Estimates, from a fitted model

# ML-estimated photoelectric threshold [eV]; ML-estimated modulus of rigidity [GPa]; ML-estimated compression modulus [GPa]
GaTe2Bi2Cl4Br [C2/c] is 6.59 10.4 24.6
Cu$_{0.1}$Ni$_{0.9}$O is 5.46 82 181
K$_2$CsAs is 1.82 7.1 16.5
HgGe$_4$Te$_2$O$_3$ is 5.30 15.4 28.7
Sr$_2$CaWN$_4$ is 3.77 43.5 82
OH$_5$I$_2$SnBr$_3$ is 6.50 5.5 10.8
Cd$_3$P$_{0.33}$As$_{1.67}$ is 5.00 21.8 58
Mn4Nb2O8.95S0.05 [P-3c1] is 5.01 56 146
ZnSnP$_{1.8}$As$_{0.2}$ is 5.57 39.3 70
ordered GeTe$_{0.5}$S$_{0.5}$ [Pnma] is 5.27 16.3 38.8
ClCSN is 6.84 5.3 10.2
NiCuSF [P4/nmm] is 5.65 36.2 97
Rb3Ga2I9 is 6.39 5.4 10.7
Tm$_2$Te$_3$ (thulium sesquitelluride) is 5.27 23.7 40.6
Li$_{0.9}$Ag$_{0.1}$InS$_2$ is 6.48 23.4 47.0
Tl$_4$ZnTe$_3$ is 5.13 11.8 23.3
PtI2 is 5.74 10.3 21.7
Ta$_3$I$_{6.7}$Br$_{0.3}$ is 5.23 11.3 21.1
Li0.8Zn0.7Ge1.3Ga0.2N3 is 6.19 84 143
TeI2 is 5.75 7.6 13.0
SnH$_6$CN$_3$Cl$_3$ is 7.25 6.4 11.9
LiDy2GeF3 is 3.70 42.9 74
Cs$_2$LiSiF$_6$ is 7.67 12.2 25.2
Zn$_{1.62}$Sn$_{0.38}$N$_2$ is 5.49 73 150